Machine-learning estimates, not calculations

According to estimated HSE06 hybrid DFT, the Cu-Ni pair (Cu_i–Ni_i) in baddeleyite-type hafnium dioxide has an association energy (positive means attraction) for Fermi level in the middle of the gap of 0.06 eV.